Crystal, Space group, System, Functional, Remark, Result
C11H22IFO2, P2_1, -, ML-hybrid DFT (HSE06), -, predicted least direct gap with spin-orbit coupling 5.74 eV
Sr2AcIrS6, C2/m, -, ML-DFT (r2SCAN), -, distance to the next valence band of its spin 0.139 eV
Mn6CoIr, P4/mmm, -, ML-DFT (r2SCAN), -, volume 13.3 Å³/atom
K2GeSe4, C2/m, -, ML-r²SCAN+rVV10, -, vibrational free energy (600 K) -210 meV/atom
Zr15Sn9H2N, P-3, -, ML-DFT (r2SCAN), -, interband ε2 (1 eV) 24.2
Pd2MgZn5, Amm2, -, ML-DFT (r2SCAN), -, plasmonic quality −ε1/ε2 at 633 nm 1.17
Na6Mg2Zr6Mn3Te20, P-1, -, ML-r²SCAN+rVV10, -, elastic constant (C33) 53 GPa
Sr(AsF6)2, P1, -, ML-r²SCAN+rVV10, -, distance to the next valence band 0.012 eV
TiCo2Zn, P4/mmm, -, ML-DFT (r2SCAN), -, Poisson ratio 0.253
cubic ScB12(110)/rhombohedral CaCO3(0001) interface, -, -, ML-r²SCAN+rVV10, -, shortest distance across 1.48 Å
Au4Zn2Pd, R-3m, -, ML-DFT (r2SCAN), -, lowest plasmon 11.5 eV
Cu2InAlTe4, I-4, "magnesium-on-indium substitution (MgIn), at the chemical potential limit most favorable to the defect", ML-r²SCAN+rVV10 with HSE06 band edges, further charges may be stable, formation energy with Fermi level at valence band top (charge -1) 0.65 eV
MgNiAsF, P4/nmm, -, ML-DFT (r2SCAN), -, elastic constant (C13) 68 GPa
Hf3Rh4Zn, R-3m, -, ML-DFT (r2SCAN), -, permittivity at 633 nm (ε1) 2.7
V5GaGe2, I4/mcm, -, ML-DFT (r2SCAN), "probably metallic, and in good metals electrons carry most of the heat", minimum lattice thermal conductivity 1.36 W/(m K)
Sr2CuPtAs2, P-6m2, -, ML-r²SCAN+rVV10, -, elastic constant (C44) 35.3 GPa